Values estimated by a neural network for known or invented materials (not simulated directly).

formula; space group; case; theory; remark; result
potassium disulfide; Cmce, no. 64; Ba-for-K substitution, growth conditions giving the lowest defect formation energy; ML-r2SCAN+rVV10 with HSE06 band edges; further charges may be stable; defect formation enthalpy with the Fermi energy at midgap 0.57 eV
wurtzite-stannite copper cadmium germanium selenide; -; Cu vacancy, growth conditions giving the lowest defect formation energy; ML-r2SCAN with HSE06 band edges; further charges may be stable; defect formation enthalpy with the Fermi energy at midgap 0.20 eV
full-Heusler Fe2TiSi; -; Te-for-Si substitution, growth conditions giving the lowest defect formation energy; ML-r2SCAN with HSE06 band edges; further charges may be stable; defect formation enthalpy with the Fermi energy at midgap 2.62 eV
HgZnS2; P21/m, no. 11; N-for-S substitution, growth conditions giving the lowest defect formation energy; ML-r2SCAN+rVV10 with HSE06 band edges; further charges may be stable; defect formation enthalpy with the Fermi energy at midgap 3.55 eV
Li2TaNbO4; Pmma; interstitial Cu; an ML model of the study of a defect (r2SCAN+rVV10, against HSE06's band edges); further charges may be stable; defect formation energy E_f (E_F at midgap, most favorable chemical potentials) 5.31 eV
calcium sulfide; P3112, no. 151; Cl-for-S substitution; an ML model of the study of a defect (r2SCAN+rVV10, against HSE06's band edges); further charges may be stable; defect formation energy E_f (E_F at midgap, most favorable chemical potentials) -1.15 eV
Ge3Si; P-4m2, no. 115; interstitial Cd atom; an ML model of the study of a defect (r2SCAN, against HSE06's band edges); further charges may be stable; defect formation energy E_f (E_F at midgap, most favorable chemical potentials) 3.38 eV
ZnGa3ON3; P1; Sn on Ga's site; an ML model of the study of a defect (r2SCAN, against HSE06's band edges); further charges may be stable; defect formation energy E_f (E_F at midgap, most favorable chemical potentials) 0.96 eV
PtSi64; R-3m, no. 166; interstitial H atom; an ML model of the study of a defect (r2SCAN, against HSE06's band edges); further charges may be stable; defect formation energy E_f (E_F at midgap, most favorable chemical potentials) 1.52 eV
LiGd6Bi3O14; P21/c, no. 14; Nd-for-Bi substitution, growth conditions giving the lowest defect formation energy; ML-r2SCAN with HSE06 band edges; further charges may be stable; defect formation enthalpy with the Fermi energy at midgap 0.45 eV
zinc silicon nitride; Pna21, no. 33; interstitial H atom, growth conditions giving the lowest defect formation energy; ML-r2SCAN with HSE06 band edges; further charges may be stable; defect formation enthalpy with the Fermi energy at midgap 2.02 eV
Pb2SeI2; R-3m, no. 166; interstitial H atom; an ML model of the study of a defect (r2SCAN+rVV10, against HSE06's band edges); further charges may be stable; defect formation energy E_f (E_F at midgap, most favorable chemical potentials) 1.77 eV
Ag2InGaTe2Se2; C2, no. 5; interstitial Li atom; an ML model of the study of a defect (r2SCAN+rVV10, against HSE06's band edges); further charges may be stable; defect formation energy E_f (E_F at midgap, most favorable chemical potentials) 0.68 eV
tellurium; P3121, no. 152; interstitial Na atom; an ML model of the study of a defect (r2SCAN+rVV10, against HSE06's band edges); further charges may be stable; defect formation energy E_f (E_F at midgap, most favorable chemical potentials) 1.10 eV
Li8PbO6; R-3; F on O's site, in the growth that favours it most; ML-r2SCAN with HSE06 band edges; further charges may be stable; defect formation enthalpy with the Fermi energy at midgap 0.53 eV
Ca8TeS7; Fm-3m, no. 225; Al-for-Ca substitution, growth conditions giving the lowest defect formation energy; ML-r2SCAN with HSE06 band edges; further charges may be stable; defect formation enthalpy with the Fermi energy at midgap 0.77 eV